Estimated by a model fitted to DFT

[ML-estimated HSE06] α-quartz SiO2, germanium–niobium defect pair (Ge_Si–Nb_Si) (remark: shallow levels aren't counted): transition level ε(−/0) measured from the VBM = 5.7 eV
[ML-HSE06] alpha-Al2O3 (space group R-3c), Sr on Al's site next to W on Al's site (remark: shallow levels aren't counted): transition level ε(2+/3+) measured from the VBM = 0.02 eV
[estimated HSE06] 4H-SiC, antimony–scandium defect pair (Sb_Si–Sc_Si) (remark: shallow levels aren't counted): transition level ε(0/+) measured from the VBM = 0.16 eV
[ML-estimated HSE06] C (space group Fd-3m), Sn on C's site next to Zn on C's site (remark: shallow levels aren't counted): transition level ε(−/0) measured from the VBM = 4.51 eV
[ML-HSE06] CuAu-I ordered InGaAs2 (space group P-4m2), Hf on In's site next to interstitial H, an ordered alloy (remark: shallow levels aren't counted): transition level ε(0/2+) measured from the VBM = 0.48 eV
[ML-HSE06] wurtzite GaN, bromine–carbon defect pair (Br_N–C_i) (remark: shallow levels aren't counted): transition level ε(2+/3+) measured from the VBM = 0.61 eV
[estimated HSE06] rutile TiO2, arsenic–indium defect pair (As_O–In_Ti) (remark: shallow levels aren't counted): transition level ε(0/2+) measured from the VBM = 1.92 eV
[estimated HSE06] baddeleyite-type HfO2, tin–sodium defect pair (Sn_Hf–Na_i) (remark: shallow levels aren't counted): transition level ε(−/+) measured from the VBM = 4.26 eV
[ML-HSE06] cubic GaAs, aluminum–gallium defect pair (Al_Ga–Ga_As) (remark: shallow levels aren't counted): transition level ε(2−/−) measured from the VBM = 0.87 eV
[surrogate HSE06] bixbyite In2O3 (space group Ia-3, #206), gallium–vacancy defect pair (Ga_In–V_In) (remark: shallow levels aren't counted): transition level ε(0/+) measured from the VBM = 0.94 eV
[ML-predicted HSE06] 2H-WS2 (space group P63/mmc), Mg on W's site next to interstitial Cl (remark: shallow levels aren't counted): transition level ε(0/+) measured from the VBM = 0.04 eV
[estimated HSE06] zinc-blende Si0.5Ge0.5 (space group F-43m, #216), selenium–vacancy defect pair (Se_Ge–V_Si), an ordered alloy (remark: shallow levels aren't counted): transition level ε(2−/−) measured from the VBM = 0.92 eV
[surrogate HSE06] cassiterite (SnO2), aluminum–fluorine defect pair (Al_Sn–F_i) (remark: shallow levels aren't counted): transition level ε(2−/−) measured from the VBM = 1.88 eV
[estimated HSE06] beta-Si3N4, lutetium–lithium defect pair (Lu_Si–Li_i) (remark: shallow levels aren't counted): transition level ε(2−/0) measured from the VBM = 5.14 eV
[ML-HSE06] hexagonal La2O3 (space group P-3m1, #164), yttrium–nitrogen defect pair (Y_La–N_i) (remark: shallow levels aren't counted): transition level ε(2+/3+) measured from the VBM = 1.4 eV
[surrogate HSE06] cubic Y2O3 (space group Ia-3), Sn on Y's site next to interstitial F (remark: shallow levels aren't counted): transition level ε(+/2+) measured from the VBM = 0.34 eV